Estimates, from a fitted model

For each compound: ML-estimated band gap [eV]; ML-estimated Debye θ [K]; ML-estimated polycrystalline shear modulus [gigapascals]; ML-estimated bulk modulus [GPa]; ML-estimated thermal conductivity [W/(m K)]
BaSbSe3 1.38, 180, 15.0, 28.4, 0.57
KLu0.95In0.05S2 3.94, 280, 31.3, 49.6, 3.16
Ga2Ge0.95Si0.05S 1.58, 320, 33.8, 69, 3.26
Rb2AsAgO4 2.99, 210, 12.2, 36.1, 0.95
TbSc3S6 1.75, 360, 40.5, 83, 1.87
BaTlF3 4.86, 180, 14.1, 34.3, 1.03
AlP3N3Br9 3.50, 140, 6.3, 11.8, 1.23
Zn3.4Co0.6Si2H2O9 4.45, 430, 35.0, 98, 3.24
Ag3AsSe4 0.93, 160, 11.5, 39.3, 0.371
HoIO 4.53, 200, 25.3, 41.4, 3.09
ZrMnS3 1.58, 300, 30.8, 55, 1.79
InNa1.225Tl0.525As5.75Se11 1.49, 170, 11.5, 23.9, 0.58
CuBi0.92La0.08SeO 0.83, 240, 32.5, 82, 0.84
Rb10Cd4Si4S17 3.30, 190, 9.9, 23.6, 0.70
CoSiAg2Se4 1.63, 190, 16.1, 52, 0.491
GaGd4AsO9 4.63, 380, 53, 129, 1.57
Zr0.6Ti0.4Se2 0.39, 220, 22.8, 38.6, 2.89
Pb0.65Sn0.35Se 0.08, 180, 26.5, 51, 1.36
In0.95Ga0.05As 0.45, 250, 29.0, 59, 11.4
PdSe0.15S1.85 0.85, 240, 23.5, 40.1, 19.4
Ba1.98Pb0.02Sb7HO14 2.69, 230, 18.4, 36.5, 1.20
MnBi2O4 2.16, 240, 26.4, 53, 1.99
Ru0.05Nb0.95YO4 3.86, 480, 64, 167, 2.94
GaAgTeSe 1.44, 190, 17.3, 46.2, 0.91
K2PbCl6 (potassium hexachloroplumbate) 2.96, 150, 6.2, 13.5, 0.80
Gd1.8Sm0.2O3 5.44, 380, 60, 137, 3.34
PdCs2Se10 1.43, 140, 7.9, 15.4, 0.71
Ga3NdBa4O10 4.58, 350, 42.9, 94, 1.53
Ca0.05Sr2.95ZnN2O 1.82, 350, 41.1, 77, 2.11
Ba0.5Cu0.5GePb1.25S4 1.78, 220, 19.8, 40.4, 0.475
La1.4Sc0.6Ga0.33SbS5 1.68, 270, 26.8, 57, 0.74
RuZrSr2O6 1.02, 470, 71, 170, 3.59